## (110) β-hafnium surface
ML-DFT-r2SCAN results
E<sub>ads</sub> of OH (r2SCAN): -2.5 eV

## Nb2PtS7 (C2/m), (001) surface
an ML model of the study of adsorption in HSE06+D4 (starting from r²SCAN's structures) results
H adsorption energy (HSE06+D4): 0.0 eV

## (103) tetragonal Al<sub>2</sub>Ga<sub>2</sub>Ti surface (I4/mmm)
an ML model of the study of adsorption in HSE06 (starting from r²SCAN's structures) results
E<sub>ads</sub> of CO (HSE06): -1.2 eV

## (1-11) triclinic C<sub>3</sub>O<sub>3</sub>SSn surface (P-1)
an ML model of the study of adsorption in HSE06 (starting from r²SCAN+rVV10's structures) results
adsorption energy E<sub>ads</sub> of H at the HSE06 level: 0.6 eV

## (001) orthorhombic MoScSi<sub>2</sub> surface (Amm2)
ML-RPBE results
E<sub>ads</sub> of OH (RPBE): -1.2 eV

## (02-21) rhombohedral BCoScSi<sub>2</sub> surface (R3)
ML-RPBE results
E<sub>ads</sub> of CH<sub>3</sub> (RPBE): 0.2 eV

## (110) tetragonal Co<sub>3</sub>Ge<sub>13</sub>Mg<sub>2</sub>Zn<sub>3</sub> surface (I4/mmm)
ML-RPBE results
DFT-RPBE adsorption energy E<sub>ads</sub> of H: 0.0 eV

## HgGaAsTe (P21), (001) surface
ML-DFT-r2SCAN results
H adsorption energy (r2SCAN): 0.8 eV